According to ML-r2SCAN, V_{O}^0 in lanthanum orthoniobate (C2/c) (O-rich growth conditions) has a change in net magnetic moment of 0.0 μ_B.